Li$_{2}$PbGeTe$_{4}$ in I$\bar{4}$2m / ML-r2SCAN with spin–orbit coupling / r2SCAN band gap with spin-orbit coupling 0.35 eV
Rb3BaTl2SiHSe6 in I-42m / ML-r2SCAN with spin–orbit coupling / r2SCAN band gap with spin-orbit coupling 1.32 eV
BaAg$_{2}$SiTe$_{3}$Se in P1 / ML-r2SCAN with spin–orbit coupling / r2SCAN band gap with spin-orbit coupling 0.38 eV
SrCa$_{2}$MgSe$_{4}$ in Cmcm / ML-r2SCAN with spin–orbit coupling / r2SCAN band gap with spin-orbit coupling 2.51 eV
PbGa$_{2}$O$_{2}$S$_{2}$ in Cccm / ML-r2SCAN with spin–orbit coupling / r2SCAN band gap with spin-orbit coupling 2.51 eV
Cs$_{2}$K$_{2}$SiO$_{4}$ in Pbca / ML-r2SCAN with spin–orbit coupling / r2SCAN band gap with spin-orbit coupling 3.77 eV
BeSc$_{2}$S$_{4}$ in Cccm / ML-r2SCAN with spin–orbit coupling / r2SCAN band gap with spin-orbit coupling 1.26 eV
Ba$_{3}$O$_{2}$(SO$_{4}$) in Cmcm / ML-r2SCAN with spin–orbit coupling / r2SCAN band gap with spin-orbit coupling 3.17 eV
SrAlSb2 in C2/c / ML-r2SCAN with spin–orbit coupling / r2SCAN band gap with spin-orbit coupling 0.59 eV
Mg$_{4}$Cd$_{4}$TeS$_{6}$O in P$\bar{1}$ / ML-r2SCAN with spin–orbit coupling / r2SCAN band gap with spin-orbit coupling 1.73 eV
MgAl2Te4 in I-42m / ML-r2SCAN with spin–orbit coupling / r2SCAN band gap with spin-orbit coupling 1.65 eV
Ca$_{2}$ScO$_{3}$I in P4/nmm / ML-r2SCAN with spin–orbit coupling / r2SCAN band gap with spin-orbit coupling 4.06 eV